ML estimates for possibly hypothetical materials

With ML-r2SCAN with HSE06 band edges, we obtain for oxygen-site astatine in tetragonal InO (space group I4/mmm) (under the most favorable growth conditions for the defect) (remark: further charges may be stable) a formation energy with the Fermi level at midgap of 1.99 eV.

With ML-DFT (r2SCAN), we obtain for orthorhombic Na₂S₂O₆·2H₂O (space group Pnma) an effective mass (holes) of 13.2 mₑ.

Calculations on tetragonal MgHgCa₂S₄ (space group I4̄2m) with ML-DFT (r2SCAN) (remark: without LO-TO splitting) yield a highest Γ-point phonon frequency of 350 1/cm.

With ML-r2SCAN+D3, we obtain for amorphous Ge25Si14Se40Te21 (remark: a learned potential made the glass) an E_form of -0.16 eV per atom.

Calculations on the interface of In₀.₂₅Ga₀.₇₅As₀.₂₅P₀.₇₅ with GaAs₀.₆₈₇₅Sb₀.₃₁₂₅, strained to In₀.₉₃₇₅Ga₀.₀₆₂₅P (001) with ML-HSE06 + SOC (remark: this method failed a lab check) yield an electron barrier from the first layer into the second layer of -0.13 eV.

Calculations on a neutral hydrogen vacancy in monoclinic Th₂SiH₂S (space group P2₁/c) (in the hydrogen-rich limit) with ML-DFT (r2SCAN) yield a defect formation energy of 1.51 eV.

With ML-r2SCAN+rVV10, we obtain for the (0001) facet of hexagonal K₂Cu₃Te₃ (space group P6₃/mcm) a WF of 1.69 eV.

Calculations on the interface of In₀.₀₆₂₅Al₀.₁₂₅Ga₀.₈₁₂₅As₀.₇₅P₀.₂₅ with InP, strained to GaAs (001) with ML-HSE06 + SOC (remark: this method failed a lab check) yield an electron barrier from the first layer into the second layer of -0.31 eV.

With ML-HSE06 + SOC, we obtain for the interface of In₀.₁₂₅Al₀.₃₇₅Ga₀.₅As₀.₁₂₅P₀.₈₇₅ with In₀.₆₂₅Ga₀.₃₇₅P, strained to GaAs₀.₅P₀.₅ (110) (remark: this method failed a lab check) an electron barrier from the first layer into the second layer of -0.14 eV.

With ML-DFT (r2SCAN), we obtain for cubic Co₂Pd (space group Fd3̄m) a rigidity modulus of 82 GPa.

With ML-DFT (r2SCAN), we obtain for the (112̄1) facet of hexagonal HfZrPbN (space group P6̄m2) a WF of 3.70 eV.

With ML-DFT (r2SCAN), we obtain for orthorhombic Ho₃Ni₂Sn₃ (space group Cmcm) a bulk modulus B of 90 GPa.

With ML-DFT (r2SCAN), we obtain for triclinic SrCa₄In₆OsO₁₈ (space group P1̄) an effective mass (holes) of 6.8 mₑ.

With ML-hybrid DFT (HSE06), we obtain for the (100) facet of monoclinic Ba₃AsN (space group C2/m) (from the bulk band edges) an E_vac − E_VBM of 2.45 eV.

With ML-r2SCAN with HSE06 band edges, we obtain for the NbCr₂/Cd₂SeTe(001) contact (remark: this method failed a lab check) an electron injection barrier of 0.04 eV.

With ML-DFT (r2SCAN), we obtain for triclinic Sr₂Mg₆Sc₃Tl₃Te₁₇ (space group P1̄) a high-frequency dielectric constant of 8.6.

With ML-r2SCAN+D3, we obtain for a-As₀.₃₇Se₀.₃₁Ge₀.₁₂Sb₀.₁₂Ta₀.₀₈ (remark: a learned potential made the glass) an E_form of -0.15 eV per atom.

Calculations on the interface of LaGaO₃ with NaSbO₃, strained to CaZrO₃ (001) with an ML model of a dielectric-dependent hybrid + SOC (remark: this method failed a lab check) yield a hole barrier from the first layer into the second layer of 0.55 eV.

Calculations on the interface of β-In₀.₅Ga₁.₅O₃ with β-Al₀.₇₅In₀.₂₅GaO₃, strained to β-Al₁.₅In₀.₅O₃ (2̄01) with an ML model of a dielectric-dependent hybrid + SOC (remark: this method failed a lab check) yield an electron barrier from the first layer into the second layer of 0.66 eV.

Calculations on amorphous Si82La18 oxynitride with 16% N with ML-r2SCAN with HSE06's shift (remark: a learned potential made the glass; this method failed a lab check) yield a predicted optical gap E_opt from Tauc extrapolation of 5.62 eV.

With ML-r2SCAN+rVV10, we obtain for rhombohedral Y₂Mg₂Sn₂Te (space group R3̄m) a formation energy of -0.86 eV per atom.

With ML-r2SCAN+rVV10, we obtain for orthorhombic Rb₂NaGaAs₂ (space group Ibam) an effective mass (holes) of 1.28 mₑ.

With ML-DFT (r2SCAN), we obtain for the ZrAl₃/AlN(0001) contact a specific interfacial energy of 1.99 J/m^2.

Calculations on monolayer PtS2 on Ru(0001) with ML-r2SCAN+rVV10 yield an unrelaxed work of adhesion of 2.04 J/m^2.